formula & space group & method & interband ε2 (3 eV) \\
\hline
Al$_4$PdLa$_3$ & P2$_1$, No. 4 & ML-r²SCAN & 11.1 \\
Al$_2$InBaSb & Imm2, No. 44 & ML-r²SCAN & 18.6 \\
Al$_6$CoAsRh$_3$Se$_{19}$ & R-3m, No. 166 & ML-r2SCAN+rVV10 & 9.8 \\
Pt$_6$Co$_2$FeV$_4$Al$_9$ & I4/mmm, No. 139 & ML-r²SCAN & 13.9 \\
Sn$_3$LaY$_2$ & Fmmm, No. 69 & ML-r²SCAN & 13.9 \\
Ga$_4$Pt$_8$Ca & I4/mmm, No. 139 & ML-r²SCAN & 12.6 \\
AlMnRh$_2$ & I4/mmm, No. 139 & ML-r²SCAN & 15.7 \\
ZnCr$_2$CaSr & P4/mmm, No. 123 & ML-r²SCAN & 8.0 \\
Pd$_4$SbN & Cmc2$_1$, No. 36 & ML-r²SCAN & 11.3 \\
AlPd$_2$Sr$_9$ & P4/mmm, No. 123 & ML-r²SCAN & 3.98 \\
Y2ZnGeAsRh7 & P-3m1 & ML-r²SCAN & 13.5 \\
ThGe & Pnma, No. 62 & ML-r²SCAN & 14.8 \\